Neural-network predictions for known or invented materials.

ML-HSE06 + SOC run on In0.5625Ga0.4375As/CdS0.5625Se0.4375 on Zn0.125Cd0.875Se(001) (remark: this method failed a lab check) finished: band offset VBM(In0.5625Ga0.4375As) − VBM(CdS0.5625Se0.4375) = 1.07 eV
ML-HSE06 + SOC run on In0.75Ga0.25As0.6875P0.3125/MgS0.1875Se0.8125 heterojunction grown on InP(001) (remark: this method failed a lab check) finished: band offset VBM(In0.75Ga0.25As0.6875P0.3125) − VBM(MgS0.1875Se0.8125) = 1.77 eV
ML-HSE06 + SOC run on Hg0.6875Cd0.3125Te/CdS0.25Te0.75 heterojunction grown on CdTe(001) (remark: this method failed a lab check) finished: band offset VBM(Hg0.6875Cd0.3125Te) − VBM(CdS0.25Te0.75) = 0.37 eV
ML-HSE06 + SOC run on In0.75Ga0.25As0.8125Sb0.1875/In0.8125Al0.125Ga0.0625As on AlSb(001) (remark: this method failed a lab check) finished: band offset VBM(In0.75Ga0.25As0.8125Sb0.1875) − VBM(In0.8125Al0.125Ga0.0625As) = 0.19 eV
ML-HSE06 + SOC run on Hg0.5Cd0.5Te/CdS0.25Te0.75 heterojunction grown on MgTe(110) (remark: this method failed a lab check) finished: band offset VBM(Hg0.5Cd0.5Te) − VBM(CdS0.25Te0.75) = 0.43 eV
ML-HSE06 + SOC run on Ge/Si0.46875Ge0.53125 on AlAs0.8125Sb0.1875(001) (remark: this method failed a lab check) finished: band offset VBM(Ge) − VBM(Si0.46875Ge0.53125) = 0.27 eV
ML-HSE06 + SOC run on In0.6875Ga0.3125P/ZnS0.625Se0.375 heterojunction grown on Si0.6875Ge0.3125(001) (remark: this method failed a lab check) finished: band offset VBM(In0.6875Ga0.3125P) − VBM(ZnS0.625Se0.375) = 0.86 eV
ML-HSE06 + SOC run on HgSe/Si on Zn0.9375Cd0.0625S(001) (remark: this method failed a lab check) finished: band offset VBM(HgSe) − VBM(Si) = 0.41 eV